Estimates, from a fitted model

Columns: ML-estimated formation enthalpy per atom [eV/atom]; ML-estimated volume modulus [GPa]; ML-estimated Young's modulus [GPa]; ML-estimated Debye temperature [K]; ML-estimated highest phonon frequency [cm-1]
Y₅Mg₃AgTe₁₁ -1.34, 42.8, 53, 201, 233
AlAs3 -0.27, 61, 95, 296, 343
Cd₃H₂Br₈ -0.91, 17.5, 20.9, 137, 965
CeHf -0.08, 47.5, 58, 158, 125
PrTe₂P -1.08, 47.4, 64, 214, 279
GeO (germanium monoxide) -1.41, 39.6, 74, 380, 571
Pr₄Y₂Sn₆Se₁₅ -1.35, 53, 65, 216, 198
Yb₂Pt -0.89, 62, 58, 162, 141
BaGa₂O₄ (barium gallate) -2.59, 82, 97, 356, 808
Ce3Ni4 [R-3] -0.40, 74, 62, 197, 236
RbPb₀.₅₂Sn₀.₄₈I₃ -1.00, 13.9, 17.8, 113, 118
RbCu₁₃ 0.04, 103, 105, 304, 263
I₃N 0.35, 8.4, 13.7, 102, 793
As2SrO6 -2.05, 114, 157, 492, 753
Ca₀.₉₄Pb₀.₀₆O -3.15, 111, 173, 567, 395
La0.95Ce0.05Br2.4I0.6 [P63/m] -2.25, 29.0, 33.3, 168, 173
CoS₁.₁₉₇O₀.₁₃₃ -0.58, 111, 138, 414, 442
Ca0.7Ba0.3O1.968 -2.25, 86, 110, 423, 860
ZrCa₂O₄ -3.58, 127, 182, 563, 673
RbSbSe₃ -0.60, 15.7, 21.4, 143, 251
SeCl₂ (selenium dichloride) -0.34, 9.8, 14.5, 137, 375
MnGaAu -0.25, 90, 91, 226, 198
K₂TaBr₅Cl₂ -1.61, 11.3, 14.6, 123, 305
CdSb₂ [Pnnm, orthorhombic] -0.04, 34.8, 43.6, 179, 185
KP3 -0.31, 14.5, 22.3, 234, 605
HfAl1.17Zn1.83 -0.42, 109, 182, 380, 312
YPd -0.86, 92, 85, 244, 128
HHg₂O₅Sb -1.01, 77, 70, 223, 1873
ordered HgI₀.₇₅Cl₀.₂₅ -0.38, 16.8, 19.4, 100.0, 244
CsEuO2 [R-3m] -2.72, 71, 86, 253, 437
Tl₃SbSe₃ -0.35, 19.2, 17.3, 107, 204
In₆Cu -0.02, 48.6, 34.3, 153, 153